formula & symmetry & functional & strongest infrared line [cm-1] \\
\hline
V$_{2}$ScO$_{4}$ & #152 & ML-PBEsol+U & 450 \\
AlInAg$_{2}$Se$_{4}$ & #82 & ML-r²SCAN+rVV10 and r²SCAN & 353 \\
Mg6PdO8 & Fm-3m & ML-r2SCAN meta-GGA & 460 \\
PtP$_{2}$O$_{7}$ & #14 & ML-r2SCAN meta-GGA & 1000 \\